Learned estimates of DFT results for possibly hypothetical materials (not simulated directly).

ML-r2SCAN with HSE06 band edges gives HfGa3 on Si(111), with Te segregated at the interface (remark: this method failed a lab check) an electron barrier of 0.31 eV.
ML-GGA-PBEsol predicts that Th15GeO32 (P1) has a predicted band gap of 3.79 eV.
ML-r²SCAN gives calcium chromium niobium nitride (Ca2CrNbN4) (P2/m) a plasma frequency of 1.44 eV.
ML-HSE06 + SOC gives In0.0625Al0.9375As0.3125Sb0.6875/AlxGa1−xSb (x = 0.1875) grown on GaSb(001) (remark: this method failed a lab check) a hole barrier from the first layer into the second of -0.45 eV.
ML-r2SCAN with HSE06's shift predicts that glassy AsSe (atomic ratio As:Se = 18:82) (remark: a learned potential made the glass; this method failed a lab check) has a predicted Tauc gap of 1.49 eV.
ML-r2SCAN with HSE06's shift predicts that glassy AsTeSe (atomic ratio As:Te:Se = 43:38:19) (remark: a learned potential made the glass; this method failed a lab check) has a predicted Tauc gap of 0.87 eV.
ML-HSE gives the (0 0 1) surface of rubidium barium tantalum sulfide (RbBaTaS4) (Pnma) (from the bulk band edges) an ionization energy of 5.31 eV.
ML-r²SCAN gives a neutral N-site vacancy in lutetium hafnium nitride (Lu8Hf7N6) (P-31m) (N-rich) a formation energy of 4.49 eV.
ML-PBEsol + SOC gives Zn3Bi8Sb3Pd3Ru2 (P1) a phonon-limited resistivity at 300 K of 83 μΩ cm.
ML-r2SCAN+rVV10 gives HfPoSe4 (P2/m) a shear modulus of 20.7 GPa.
ML-r2SCAN+rVV10 predicts that LiP4Cl (I41/amd) has a hole mass of 1.00 m_e.
ML-r2SCAN+rVV10 gives C16H12InNOSe (P-1) a formation energy of -0.03 eV per atom.